Estimates, from a fitted model

Columns: ML-estimated electronic dielectric constant; ML-estimated volume per atom [Å³]; ML-estimated shear modulus [GPa]; ML-estimated bulk modulus [GPa]; ML-estimated Debye characteristic temperature [K]
Tl3Mo2HO8: 4.0, 17.2, 10.6, 26, 174
Sr5Tm8Cd4O21: 3.9, 14.0, 63, 120, 369
RbCaBr3: 2.8, 35, 9.3, 18, 161
Na4P2SnO9: 2.5, 12.2, 34.0, 59, 459
SiOS: 3.2, 19.6, 21.6, 24, 383
Bi2WS6: 12, 23, 21.4, 35, 200
Na9Zn2InSe8: 4.3, 25, 13.4, 29, 224
Mg10Cd3Te13: 5.4, 33, 12.6, 39, 182
Ba2NbAlS6: 6.7, 24, 27.8, 56, 283
Fe0.75Cu0.25Cr2S4: 12, 17.4, 39.6, 80, 380
CdH2: 5.2, 12.4, 14.5, 28, 243
Pb0.6Ta0.4S1.968: 9, 23, 18.1, 37, 186
GdSbO4: 4.0, 13.1, 64, 150, 407
LaAl3H12: 4.3, 10.7, 25.5, 33, 488
NdTcCl7: 3.8, 26, 9.8, 20, 185
Al0.6Ga0.4AsO4: 2.6, 13.7, 24.6, 36, 360